strontium cobalt bismuth oxide Sr2CoBi6O12 (R-3), neutral Va_Bi defect, at the Bi-rich extreme by ML-r²SCAN+U => defect formation energy 3.98 eV
MgTeS glass (atomic ratio Mg:Te:S = 65:13:22) by ML-r²SCAN with HSE06's shift (remark: a learned potential made the glass; this method failed a lab check) => predicted optical band gap (Tauc) 2.24 eV